Machine-learning estimates for possibly hypothetical materials (not first-principles results):

We ran ML-r2SCAN meta-GGA on intermetallic Y₅Ta₂Mo₂Ir (I4/mmm, tetragonal) and found that its plasma energy ħω_p is 3.2 eV.
When the cubic YP(100)/TiO₂(101) (I4₁/amd) interface is calculated with ML-r2SCAN+rVV10 with HSE06 band edges (remark: this method failed a lab check), the φBn is 0.2 eV.
We ran ML-r2SCAN+rVV10 on the neutral Vac(Si) defect in Sc₄SiTe₄ (C2/m, monoclinic) (Si-rich) and found that its ΔEf is 2.3 eV.
When a tetragonal LaOF(100)/orthorhombic InVO₄(011) stack, lattice match 2 is calculated with ML-r2SCAN+rVV10 with HSE06 band edges, the valence band discontinuity ΔEv (positive if higher in LaOF) is 1.2 eV.
We ran ML-r2SCAN with HSE06's shift on 32.5Ga₂O₃·55.6HfO₂·11.9TiO₂ glass (remark: a learned potential made the glass; this method failed a lab check) and found that its predicted Tauc band gap is 4.4 eV.
When Al₂LiN₄P (Pmn2₁, orthorhombic) is calculated with ML-r2SCAN meta-GGA, the electronic part of the relative permittivity (εel) is 4.0.
When amorphous Pb59Hf41 oxide is calculated with ML-r2SCAN meta-GGA (remark: a learned potential made the glass), the static dielectric constant ε0 is 21.
When In and Ir on each other's sites in YIrIn2 (Immm) (charge: 0) is calculated with ML-r2SCAN meta-GGA, the ΔE for site exchange of a nearby atom pair is 1.5 eV.
When Hf2Ti3Ge5 (R-3) is calculated with ML-r2SCAN meta-GGA, the incompressibility is 129 GPa.
When Ba₁₀As₄₇Se₄₃ glass is calculated with ML-r2SCAN with HSE06's shift (remark: a learned potential made the glass; this method failed a lab check), the predicted Tauc band gap is 1.5 eV.
We ran ML-r2SCAN+rVV10 on intermetallic SrPt₃Bi₃ (P6₃/m, hexagonal) and found that its modulus of rigidity (G) is 16 GPa.
We ran ML-r2SCAN+rVV10 with HSE06 band edges on a tetragonal Ca₄As₂O(001)/cubic BaSnO₃(110) stack and found that its valence band discontinuity ΔEv (positive if higher in Ca₄As₂O) is 3.0 eV.